Machine-learning estimates, not calculations

Compound; Functional; Remark; Result
Os(10-10) on a CaZn2As2(10-11) substrate; ML-estimated r²SCAN+rVV10; this method failed a lab check: work of separation; interface separation energy 2.27 J m⁻²
FeCo(110) on a LaCuOSe(100) substrate; ML-estimated r²SCAN+rVV10; this method failed a lab check: work of separation; interface separation energy 1.84 J m⁻²
hexagonal YSi2(11-20) on a SrSn(010) substrate; ML-estimated r²SCAN+rVV10; -; interface separation energy 0.92 J m⁻²
Ta2Ni(211) on a SiO2(110) (I-42d) substrate; ML-estimated r²SCAN+rVV10; this method failed a lab check: work of separation; interface separation energy 2.94 J m⁻²
BaNb4O6(001) on a Se(10-10) substrate; ML-estimated r²SCAN+rVV10; this method failed a lab check: work of separation; interface separation energy 0.89 J m⁻²
P63/mmc Co(0001) on P3121 B2O3(01-11); ML-estimated r²SCAN+rVV10; this method failed a lab check: work of separation; interface separation energy 0.44 J m⁻²
Pm-3m ScRh3(111) on R-3m Ti5Al2C3(0001); ML-estimated r²SCAN+rVV10; -; interface separation energy 4.96 J m⁻²
Mo2N(100) on an OsSb2(010) substrate; ML-estimated r²SCAN+rVV10; this method failed a lab check: work of separation; interface separation energy 2.06 J m⁻²
Ru(0001) on a VRh3(111) substrate; ML-estimated r²SCAN+rVV10; -; interface separation energy 5.84 J m⁻²
Ce(111) on NaTaO3(010) (orthorhombic perovskite structure); ML-estimated r²SCAN+rVV10; this method failed a lab check: a work of adhesion's change between two substrates; work of interfacial separation per unit area 1.15 J m⁻²
WB(001) on a SnS2(0001) substrate; ML-estimated r²SCAN+rVV10; this method failed a lab check: work of separation; interface separation energy 1.36 J m⁻²
Ba3P4(010) on a Ge(110) substrate; ML-estimated r²SCAN+rVV10; -; interface separation energy 1.18 J m⁻²
Cu(110) on a HoN(100) substrate; ML-estimated r²SCAN+rVV10; this method failed a lab check: work of separation; interface separation energy 1.77 J m⁻²
LaRu2(111) on a GdGaO3(110) substrate; ML-estimated r²SCAN+rVV10; this method failed a lab check: work of separation; interface separation energy 2.49 J m⁻²
Ti(10-10) on a NbTe2(10-1) substrate; ML-estimated r²SCAN+rVV10; -; interface separation energy 2.2 J m⁻²
HgIn(01-12) on a LiI(100) substrate; ML-estimated r²SCAN+rVV10; this method failed a lab check: work of separation; interface separation energy 0.35 J m⁻²